Wherever a method is named below, the value is a machine-learned estimate of what it would give, not a calculation or measurement. Some random noise has been added.

Within ML-estimated DFT-r2SCAN, the impurity-modified work of separation for an overlayer of Ta(110) on TiSi2(010) (C54 structure) with 8.4e14 atoms/cm² of O at the buried interface (remark: not checked against measurements) comes to 1.6 J/m².
The value we adopt for the ML-estimated r2SCAN+rVV10 work of separation after relaxation of Ir(111)/TiN(110) (rock salt structure) with 11.1 atoms/nm² of C between film and substrate (remark: this method has passed no lab check, and failed one on pairs that react) is 4.08 J/m².
As for the CuPd(110)/IrO2(100) (rutile structure) junction incorporating 5.9e14 F atoms per square centimetre (remark: not checked against measurements), the work of separation with ML-estimated DFT-r2SCAN comes out at about 1.65 J/m².
The predicted relaxed work of separation (cost per unit area of detaching the film, with the impurity on the more favourable face) for the Ag(001)-on-SrMoO3(110) (cubic perovskite structure) interface carrying O at a dose of 2.3e14 cm^-2 (remark: not checked against measurements), using ML-estimated DFT-r2SCAN, is 0.48 J/m².
For the Ba(110)/MgO(001) (rock salt structure) junction incorporating F impurities at 6.6e14 cm⁻² (remark: not checked against measurements), the ML-estimated DFT-r2SCAN separation energy per unit area (after relaxation, impurity kept on the side that minimizes the energy) is 0.3 J/m².
For the work of separation for Fe(110) on NiGe(210) (MnP structure) with 7.0e14 Cr atoms per square centimetre trapped beneath the film (remark: this method has passed no lab check, and failed one on pairs that react), the ML-estimated r2SCAN+rVV10 value is 3.20 J/m².
When the Rh(111)/TiSi(110) (FeB structure) stack with 1.3e15 atoms/cm² of N between the layers (remark: this method has passed no lab check, and failed one on pairs that react) is treated with ML-estimated r2SCAN+rVV10, the film-substrate work of separation (including relaxation, with the impurity remaining on the surface where it is more stable) is 3.0 J/m².
Checked the ML-estimated DFT-r2SCAN relaxed work of adhesion for the Au(111)/MoB(112) (α-MoB structure) interface after the addition of an amount of C equivalent to 0.81 ML (remark: not checked against measurements) and got 0.5 J/m².
